Surrogate-model predictions

According to surrogate DFT (r2SCAN), arsenic hopping between interstitial positions in corundum aluminum(III) oxide (q = +3) has a migration barrier of 2.97 eV.
According to surrogate hybrid DFT (HSE06), silicon incorporated on the hafnium sublattice complexed with a hafnium antisite on the oxygen site (Si_Hf–Hf_O) in ferroelectric orthorhombic hafnium(IV) oxide has a pairing energy for Hf_O•••••• + Si_Hf× -> (Hf_O–Si_Hf)•••••• (positive = bound) of 2.5 eV.
According to ML-predicted hybrid DFT (HSE06), Be on In's site next to Li on Zn's site in InGaZnO4 [P2/m] (an ordered alloy) (remark: shallow levels aren't counted) has a charge-state transition level (2+/+) referenced to the VBM of 0.01 eV.
At the ML-DFT (r2SCAN) level, Vac_C-mediated O_C diffusion in diamond-cubic carbon (q = 0) shows a migration barrier of 6.07 eV.
At the ML-predicted hybrid DFT (HSE06) level, Ga on Si's site next to interstitial Fe in 4H-SiC [P63mc] shows a pairing energy for neutral defects (positive = bound) of 2.63 eV.
At the surrogate hybrid DFT (HSE06) level, phosphorus incorporated on the oxygen sublattice complexed with germanium incorporated on the silicon sublattice (P_O–Ge_Si) in quartz (silicon(IV) oxide) [P3221] shows a pairing energy for Ge_Si× + P_O× -> (Ge_Si–P_O)× (positive = bound) of 0.8 eV.
According to ML-predicted hybrid DFT (HSE06), the chlorine interstitial complexed with indium incorporated on the calcium sublattice (Cl_i–In_Ca) in cubic calcium difluoride has a pairing energy for Fermi energy at mid-gap (positive = bound) of 1.04 eV.
At the ML-hybrid DFT (HSE06) level, tellurium incorporated on the oxygen sublattice complexed with magnesium incorporated on the zirconium sublattice (Te_O–Mg_Zr) in monoclinic zirconium(IV) oxide [P21/c] (remark: shallow levels aren't counted) shows a charge-state transition level (4+/2+) referenced to the VBM of 1.27 eV.